Estimates for ideal, clean interfaces

| formula | functional | remark | result |
|---|---|---|---|
| Pnma TiSi(001) on Pm-3m YbIn(100) | ML-estimated r2SCAN+rVV10 | - | ideal work of separation (W_sep) 2.22 J/m2 |
| rock-salt MgO(100) on top of trigonal BaMg₂P₂(10-11) | ML-estimated r2SCAN+rVV10 | - | ideal work of separation (W_sep) 0.5 J/m2 |
| TiSi(001) with a Ti(0001) overlayer | ML-estimated r2SCAN+rVV10 | this method has passed no lab check, and failed one on pairs that react | separation work 4.24 J/m2 |
| trigonal Ag₂F(10-10) on top of orthorhombic Ba₃P₄(110) | ML-estimated r2SCAN+rVV10 | this method failed a lab check: work of separation | ideal work of separation (W_sep) 1.7 J/m2 |
| Pm-3m YbHg(100) on Pm-3m HoTl(110) | ML-estimated r2SCAN+rVV10 | - | ideal work of separation (W_sep) 1.96 J/m2 |
| orthorhombic YGe(001) on top of orthorhombic Ag₅SbS₄(010) | ML-estimated r2SCAN+rVV10 | this method failed a lab check: work of separation | ideal work of separation (W_sep) 1.69 J/m2 |
| YAlO₃(100) with a Mg(0001) overlayer | ML-estimated r2SCAN+rVV10 | this method failed a lab check: a work of adhesion's change between two substrates | separation work 1.04 J/m2 |
| orthorhombic As₂SO₆(001) on top of wurtzite-derived Mg₂PN₃(100) | ML-estimated r2SCAN+rVV10 | - | ideal work of separation (W_sep) 0.65 J/m2 |
| cubic Fe₄N(100) on top of tetragonal AcOBr(001) | ML-estimated r2SCAN+rVV10 | this method failed a lab check: work of separation | ideal work of separation (W_sep) 0.48 J/m2 |
| trigonal SiTe₂(01-11) on top of orthorhombic Na₂S₅(011) | ML-estimated r2SCAN+rVV10 | this method failed a lab check: work of separation | ideal work of separation (W_sep) 0.25 J/m2 |
| hexagonal La(0001) on top of fluorite-type HgF₂(111) | ML-estimated r2SCAN+rVV10 | this method failed a lab check: work of separation | ideal work of separation (W_sep) 6.45 J/m2 |
| Pm-3m YPd3(110) on P63/mmc Be(0001) | ML-estimated r2SCAN+rVV10 | - | ideal work of separation (W_sep) 3.66 J/m2 |
| tetragonal Y₂BiO₂(001) on top of trigonal NiTe₂(0001) | ML-estimated r2SCAN+rVV10 | - | ideal work of separation (W_sep) 2.05 J/m2 |
| half-Heusler LiZnN(110) on top of rhombohedral AlF₃(10-14) | ML-estimated r2SCAN+rVV10 | - | ideal work of separation (W_sep) 1.76 J/m2 |
| ZnAl₂O₄(001) with an AgMg(110) overlayer | ML-estimated r2SCAN+rVV10 | this method failed a lab check: a work of adhesion's change between two substrates | separation work 1.35 J/m2 |
| cubic NiMnSb(100) on top of palmierite-type Sr₃V₂O₈(01-12) | ML-estimated r2SCAN+rVV10 | this method failed a lab check: work of separation | ideal work of separation (W_sep) 1.15 J/m2 |
| hexagonal V₂AlC(0001) on top of hexagonal Hf₃Al₃C₅(0001) | ML-estimated r2SCAN+rVV10 | - | ideal work of separation (W_sep) 3.66 J/m2 |
| R-3m LiCoO2(10-14) on R-3 La4Ti3O12(10-14) | ML-estimated r2SCAN+rVV10 | - | ideal work of separation (W_sep) 0.97 J/m2 |
| cubic LaZn(111) on top of orthorhombic Ca₂Sn(100) | ML-estimated r2SCAN+rVV10 | this method failed a lab check: work of separation | ideal work of separation (W_sep) 1.31 J/m2 |
| P4mm BaTiO3(110) on I4/mmm Rb2HgO2(001) | ML-estimated r2SCAN+rVV10 | - | ideal work of separation (W_sep) 0.31 J/m2 |
| cubic MgAg(100) on top of hexagonal LaBr₃(11-20) | ML-estimated r2SCAN+rVV10 | this method failed a lab check: work of separation | ideal work of separation (W_sep) 0.43 J/m2 |
| P4/nmm HfSiS(001) on Pm-3m HfRu(100) | ML-estimated r2SCAN+rVV10 | - | ideal work of separation (W_sep) 2.53 J/m2 |
| cubic GeTe(110) on top of tetragonal MgH₂(110) | ML-estimated r2SCAN+rVV10 | - | ideal work of separation (W_sep) 0.38 J/m2 |
| orthorhombic Ta₃N₅(001) on top of cubic Ge(111) | ML-estimated r2SCAN+rVV10 | - | ideal work of separation (W_sep) 1.38 J/m2 |
| fcc Pd(100) on top of cubic MgAl₂O₄(100) | ML-estimated r2SCAN+rVV10 | this method failed a lab check: work of separation | ideal work of separation (W_sep) 1.47 J/m2 |
| rhombohedral NaNO₃(10-11) on top of monoclinic Ta₂O₅(100) | ML-estimated r2SCAN+rVV10 | - | ideal work of separation (W_sep) 0.58 J/m2 |
| Fm-3m ScB12(111) on Pm-3m Fe4N(111) | ML-estimated r2SCAN+rVV10 | - | ideal work of separation (W_sep) 6.23 J/m2 |
| cubic YP(100) on top of tetragonal Cu₂HgSiTe₄(001) | ML-estimated r2SCAN+rVV10 | this method failed a lab check: work of separation | ideal work of separation (W_sep) 0.71 J/m2 |
| D03 LaMg₃(110) on top of CsCl-type SmRh(100) | ML-estimated r2SCAN+rVV10 | - | ideal work of separation (W_sep) 3.04 J/m2 |
| rhombohedral RbHoS₂(0001) on top of rhombohedral InSe(0001) | ML-estimated r2SCAN+rVV10 | - | ideal work of separation (W_sep) 0.21 J/m2 |
| cubic BP(110) on top of trirutile MgSb₂O₆(100) | ML-estimated r2SCAN+rVV10 | - | ideal work of separation (W_sep) 3.51 J/m2 |
| P6/mmm YCu5(0001) on P-4m2 AlInAs2(001) [zincblende (100)] | ML-estimated r2SCAN+rVV10 | this method failed a lab check: work of separation | ideal work of separation (W_sep) 1.8 J/m2 |